Rough figures, taken from calculations and perturbed at random.

Here the binding energy of the complex (> 0 is attractive) for neutral defects for a defect pair of a Cl-for-O substitution and a S-for-O substitution in wurtzite ZnO (No. 186) is given by approximate HSE06 as about -0.74 eV.
Method: approximate HSE06; property: binding energy of the complex (> 0 is attractive) for neutral defects; structure: a defect pair of a B-for-Si substitution and a Ga-for-Si substitution in zinc-blende Si0.5Ge0.5 (ordered mixed crystal) (remark: B_Si–Ga_Si(-2) can rearrange into a lower defect; B_Si(-1) can rearrange into a lower defect); value: -0.16 eV.
System: Ti on Si's site next to interstitial O in 4H-SiC (P63mc); functional: approximate HSE06; binding energy of the complex (> 0 is attractive) for neutral defects: 1.5 eV.
Using approximate HSE06, we find that the binding energy of the complex (> 0 is attractive) for neutral defects for a defect pair of a B-for-Ga substitution and a native N interstitial in wurtzite GaN (No. 186) is 1.57 eV.
Next is a defect pair of a N-for-O substitution and an Y-for-Hf substitution in polar orthorhombic HfO2 (No. 29), where approximate HSE06 puts the binding energy of the complex (> 0 is attractive) for neutral defects at 1.1 eV.
